These calculated values have been blurred a little, so none is exact

HfZrO4 in Pc, F on O's site next to W on Hf's site, an ordered alloy by approximate HSE06 => location of ε(+1/0) above the valence band edge 4.57 eV
zincite (ZnO), F_O-N_O complex by approximate HSE06 => transition level above valence band (+1/0) 1.25 eV